Values estimated by a neural network for real and hypothetical materials

Formula	Symmetry	Theory	Absorption of a small sphere in water (400 to 700 nm) [μm²/μm³]
Pb4ZrSb3O13	R3m	ML-r2SCAN	2.09